an ML model of a learned potential predicts that a-Si0.72Al0.11Y0.09Ti0.08O1.38N0.35 has a mass density (ρ) of 2.79 g/cc.

ML-r2SCAN gives La3Mg3Ge6Pd2Rh4 [P2] a shear modulus of 44.2 GPa.

ML-HSE06 + SOC predicts that the junction between Al0.1875Ga0.8125As0.375Sb0.625 and In0.375Ga0.625As0.125P0.875, (001) orientation, at the in-plane lattice constant of GaSb (remark: this method failed a lab check) has a valence band offset E_v(Al0.1875Ga0.8125As0.375Sb0.625) − E_v(In0.375Ga0.625As0.125P0.875) of 0.36 eV.

ML-r2SCAN+rVV10 gives a-Ge42Te5Se53 (at.%) (remark: a learned potential made the glass) an elastic modulus (E) of 23.7 GPa.

ML-r2SCAN+rVV10 with HSE06 band edges predicts that Al on Si's site in Cu2ZnSiTe4 [I-42m] (remark: further charges may be stable) has a (0/-1) charge transition level above the VBM of 0.03 eV.

ML-r2SCAN+rVV10 predicts that Fm-3m Au(111) on Pnma Bi2S3(100) (remark: this method failed a lab check) has a work of separation of 0.64 J m⁻².

ML-r2SCAN+rVV10 with HSE06 band edges gives Ag(001) on Mg-ended KMgF3(001) (cubic perovskite structure) an E_c − E_F at the interface of 4.44 eV.

ML-r2SCAN predicts that the (110) facet of Na4TiO4 [P-421c] has a γ_surf of 0.59 J m⁻².

ML-r2SCAN+rVV10 with HSE06 band edges predicts that an Ag-on-K antisite defect in K2Ag2SnS4 [P-1] (remark: further charges may be stable) has a (+1/0) charge transition level above the VBM of 0.24 eV.

ML-r2SCAN with HSE06's shift gives a-Ta2O5–Ga2O3–TiO2 (38.3 mol% Ta2O5, 35.7 mol% Ga2O3, 26.1 mol% TiO2) (remark: a learned potential made the glass; this method failed a lab check) an estimated Tauc optical gap of 4.52 eV.

ML-HSE06 + SOC predicts that In0.125Ga0.875As0.9375P0.0625/ZnS0.1875Se0.75Te0.0625 on GaAs0.9375P0.0625(110) (remark: this method failed a lab check) has a valence band offset E_v(In0.125Ga0.875As0.9375P0.0625) − E_v(ZnS0.1875Se0.75Te0.0625) of 0.93 eV.

ML-r2SCAN+rVV10 with HSE06 band edges predicts that a film of I4/mmm Ca4Sb2O(001) on Fm-3m Ar(111), fit 2 has a valence band offset E_v(Ca4Sb2O) − E_v(Ar) of 7.00 eV.

ML-r2SCAN predicts that the (11-20) facet of PdCdAs [R-3] has a γ_surf of 0.73 J m⁻².

ML-PBEsol predicts that Zr7CuSb16Te16Se16 [C2] has an estimated energy gap of 0.00 eV.

ML-r2SCAN+rVV10 predicts that the Ag(001)/V2C(110) interface (remark: this method failed a lab check) has a work of separation of 2.57 J m⁻².

ML-r2SCAN gives CuAgZn [P4/nmm] a formation energy of -0.01 eV atom⁻¹.

ML-r2SCAN predicts that HfGaCu6Rh14 [R3m] has a bulk modulus B of 230 GPa.

ML-r2SCAN+rVV10 gives the (110) facet of AgAlSe2 [I-42d] (from the bulk band edges) an ionization potential (IP) of 5.99 eV.

ML-r2SCAN gives the (10-14) facet of Sr2Pt3Sn [R-3m] an electron work function of 2.96 eV.

ML-r2SCAN+rVV10 with HSE06 band edges gives P63mc CdS(0001)A contacted by P42/mnm RuO2(101) (remark: this method failed a lab check) an E_c − E_F at the interface of 0.70 eV.

ML-r2SCAN+rVV10 gives Aem2 Ta3S2(010) on Cmcm LaRh(010) (remark: this method failed a lab check) a work of separation of 1.25 J m⁻².

ML-HSE06 predicts that Ba4NiO5 [C2/m] has a high-frequency dielectric constant of 3.95.

ML-r2SCAN+rVV10 predicts that Ba3Cu6Ge3Ir4S18 [I-42m] has a shear modulus of 34.5 GPa.

ML-r2SCAN predicts that the (210) surface of ZrTa17Zn21P21N6 [Cmmm] has an electron work function of 4.33 eV.

ML-r2SCAN+rVV10 predicts that Sm10Te19 [P4/mmm] has a formation energy of -1.51 eV atom⁻¹.

ML-r2SCAN gives Na4Mg3H10 [I4/mmm] a CBM effective mass of 0.55 m₀.

ML-r2SCAN+rVV10 with HSE06 band edges predicts that a film of Fm-3m K2Te(111) on P2/c YTaO4(001) has a valence band offset E_v(K2Te) − E_v(YTaO4) of 3.73 eV.

an ML model of the study of adsorption in HSE06 (starting from r2SCAN's structures) gives the (104) facet of PdPt4Ag [P4/mmm] a ΔE_ads(CO) at the HSE06 level of -2.02 eV.

ML-r2SCAN gives Fe2SrPtO6 [P21/c] a high-frequency dielectric constant ε_∞ (r2SCAN) of 6.64.

ML-HSE06 + SOC predicts that the junction between InAs and Ga0.125Al0.875As, (110) orientation, at the in-plane lattice constant of GaP (remark: this method failed a lab check) has a conduction band offset E_c(Al0.875Ga0.125As) − E_c(InAs) of 0.66 eV.

ML-r2SCAN+rVV10 predicts that amorphous Si44C26H24O6 at 2.632 g/cm³ (remark: a learned potential made the glass) has a per-atom formation energy of -0.16 eV atom⁻¹.

ML-r2SCAN gives the (100) facet of FeCu2 [Cmme] a γ_surf of 1.88 J m⁻².